Hf2Co2SnSb (space group I-42d)
functional: ML-r2SCAN meta-GGA
modulus of rigidity (G): 76 GPa

film of NiAs2 on Si(110)
functional: ML-r2SCAN with HSE06 band edges
remark: this method failed a lab check
n-type Schottky barrier: 0.6 eV